formula; space group; theory; remark; highest zone-center phonon frequency [cm-1]
monoclinic Ge2Mg2P3Sb; C2, monoclinic; ML-r2SCAN meta-GGA; without LO-TO splitting; 379
trigonal Ba4Li3MnNi6O19W2; P-3m1, trigonal; ML-r2SCAN+U; without LO-TO splitting; 811
orthorhombic BeCd3Te4; Amm2, orthorhombic; ML-HSEsol; without LO-TO splitting; 450
orthorhombic HfS5Sc2; Cmcm, orthorhombic; ML-r2SCAN meta-GGA; without LO-TO splitting; 392
tetragonal As4CsSr4Y; I-4m2, tetragonal; ML-HSEsol; without LO-TO splitting; 213
cubic Ba3O12SrTc2Ti2; Pn-3m, cubic; ML-r2SCAN0; without LO-TO splitting; 791
orthorhombic Al16Ca3Ga4Hf2In3Ni3; Pnma, orthorhombic; ML-r2SCAN meta-GGA; without LO-TO splitting; 387
hexagonal Ga4Te9Zn3; P6_422, hexagonal; ML-r2SCAN meta-GGA; without LO-TO splitting; 233
triclinic BiCuMo2S8; P1, triclinic; ML-r2SCAN meta-GGA; without LO-TO splitting; 479
cubic beryllium bromide; Pa-3, cubic; ML-PBE0; without LO-TO splitting; 567
orthorhombic BaFPdS; Cmme, orthorhombic; ML-r2SCAN meta-GGA; without LO-TO splitting; 346
monoclinic CuF6Mn2; C2/m, monoclinic; ML-r2SCAN+U; without LO-TO splitting; 481
rhombohedral IrO12Y6; R-3, rhombohedral; ML-PBEsol+U; without LO-TO splitting; 708
orthorhombic BaRbSeTe2Y; Cmcm, orthorhombic; ML-r2SCAN+rVV10; without LO-TO splitting; 183
cubic strontium magnesium molybdate; Fm-3m, cubic; ML-r2SCAN meta-GGA; without LO-TO splitting; 848
tetragonal As3Ca2Na4PSr2; P-4, tetragonal; ML-r2SCAN meta-GGA; without LO-TO splitting; 252